Estimates, from a fitted model

# ML-estimated Vickers hardness [GPa]; ML-estimated melting point T_m [kelvins]; ML-estimated formation enthalpy [eV/atom]; ML-estimated thermal conductivity [W/(cm K)]
hexagonal Hf₀.₁₉Nb₀.₈₁B₂ [No. 191] 23.7 3283 -0.79 0.76
Sc2BPd5Pt 5.9 1688 -0.87 0.218
GdTi12 2.88 1671 -0.05 0.111
SnAl₄O₈ 11.9 2193 -3.08 0.093
Y2CoIr0.82Ti0.18O6 10.2 1756 -2.62 0.0305
Cu₀.₀₃As₁.₇₄₆Lu₀.₁₉₄Te₂.₉₄ 1.21 768 -0.18 0.0089
Ti₂Fe 5.1 1614 -0.16 0.197
B₄MoPd₂ 13.7 1810 -0.30 0.298
cubic Pt₀.₉₈Au₀.₀₂ [No. 225] 0.75 1955 0.03 0.61
monoclinic AuSbHf [No. 15] 4.13 1570 -0.55 0.087
cubic Ni₁₀CuGe₉ [No. 221] 5.5 1165 -0.28 0.224
ScPdCeSe₃ 2.77 1541 -1.69 0.0116
Sn2SB 3.43 932 -0.26 0.194
dinickel germanide (Ni₂Ge) 3.81 1310 -0.31 0.220
V₀.₂Ta₀.₈B₂ 29.5 3140 -0.67 0.57
lanthanum gallium garnet (La₃Ga₅O₁₂) 10.2 1933 -2.85 0.0462